Estimates, from a fitted model

Columns: ML-estimated energy of formation [eV/atom]; ML-estimated mean atomic volume [Å³ per atom]; ML-estimated bulk modulus [GPa]; ML-estimated thermal conductivity κ [W/m·K]
Mg3Cr4H12Br2O14 = -1.76 10.11 56 2.7
ZrTl2 intermetallic = -0.19 23.1 79 15
Tb2Zn3As4 = -0.85 21.6 66 2.2
SrTaH3O5 [No. 2] = -2.29 10.75 67 1.3
thallium triiodide (TlI3) = -0.34 41.3 10.3 0.44
RuBi2 intermetallic = 0.08 23.9 87 3.9
LiLu2ClO7 = -2.27 11.82 94 1.5
RbH2NO3 = -0.88 13.72 16.6 1.0
AlHg2 intermetallic [No. 191] = -0.04 20.6 59 28
Sr2GeS4 = -1.64 25.3 39.0 1.3
rubidium beryllium oxide (Rb2BeO2) = -2.08 18.28 41.5 1.5
HfAl0.9Zn2.1 intermetallic = -0.40 16.38 109 46
sodium erbium sulfide (NaErS) = -1.43 23.3 49.7 13
barium samarium molybdenum oxide (Ba3Sm4MoO12) = -3.31 16.12 111 1.4
TaI5 = -0.47 38.6 11.2 0.69
SbF5 = -2.26 15.06 14.2 2.6